Learned estimates of DFT results for possibly hypothetical materials:

formula	space group	case	theory	remark	result
HfGeO4 (001) on SiC2N4 (110)	-	-	ML-r2SCAN+rVV10 with HSE06 band edges	-	valence offset (film less substrate) -1.47 eV
ordered Sc0.25In0.375Ga0.375N	P-1, No. 2	-	ML-r2SCAN	-	static dielectric constant 13.2
Hf12ScZn10W	Immm, No. 71	-	ML-r2SCAN	-	shear modulus 57 GPa
Y6MnTe2	P-62m	-	ML-r2SCAN+rVV10	-	estimated band gap 0.00 eV
amorphous Be0.7Y0.3O1.15 on Ge	-	-	ML-r2SCAN with hybrid band edges	a learned potential made the glass; this method failed a lab check	electron barrier 3.37 eV
ordered Hf1.2Zr1.8P2	P4, No. 75	-	ML-r2SCAN	-	formation energy -1.31 eV/atom
GeS (100) covered by AgCl (111)	-	-	ML-r2SCAN+rVV10	this method failed a lab check	work of separation 0.57 J/m²
CuCrTi2S6(0001) slab	R-3, No. 148	-	ML-RPBE	-	adsorption energy of CO by RPBE -0.68 eV
Sn2GeO6(100) slab	P4222, No. 93	-	ML-r2SCAN	-	ionization energy 7.81 eV
LuTa3Ga2O12	P-1, No. 2	at 300 K	ML-r2SCAN	-	isotopically pure lattice thermal conductivity 3.9 W/(m K)
GaAs (110) with a Zr5Te4 (110) overlayer, fit 2	-	-	ML-r2SCAN+rVV10 with HSE06 band edges	this method failed a lab check	electron barrier 0.68 eV
Ge0.9375Sn0.0625/Si0.71875Ge0.28125 on Si(001)	-	-	ML-HSE06 + SOC	this method failed a lab check	hole barrier from the first layer into the second 0.90 eV
Cu3Au (111) bonded to Sr-terminated SrHfO3 (010) (orthorhombic perovskite type)	-	-	ML-r2SCAN+rVV10	this method failed a lab check	work of separation 0.93 J/m²
Ca2Ti3GaCu5Sn4	Cmmm, No. 65	-	ML-r2SCAN	-	bulk modulus 90 GPa
α-manganese thiogallate	-	-	ML-r2SCAN	-	mean lattice thermal conductivity with one isotope of each element at 300 K by the Boltzmann equation in r2SCAN 5.6 W/(m K)
Hf3InN(130) slab	Cmcm, No. 63	-	ML-r2SCAN	-	surface energy 1.72 J/m2
CsMnPuCl6	P312, No. 149	-	ML-r2SCAN+U+rVV10	-	mean electron effective mass 32 m_e
MgMnHf2O6	R3	-	ML-r2SCAN+U+rVV10 and HSE06	-	electronic permittivity 3.90
Ti3NbB3O13	R3, No. 146	-	ML-r2SCAN	-	bulk modulus 190 GPa
RuC3	P-6m2	(10-10) surface	ML-PBEsol	-	surface energy 2.63 J/m2
glassy B0.63Zr0.19Na0.18O1.415	-	-	ML-r2SCAN+rVV10	a learned potential made the glass	formation energy -2.76 eV/atom
ScCu2	P6/mmm, No. 191	-	ML-r2SCAN+rVV10	-	bulk modulus 109 GPa
ferroelectric orthorhombic ZrO2 (100) on Li2Te (111)	-	-	ML-r2SCAN+rVV10 with HSE06 band edges	-	valence offset (film less substrate) -3.29 eV
Na8TiS6	Pna21	-	ML-r2SCAN+rVV10	-	formation energy -1.37 eV/atom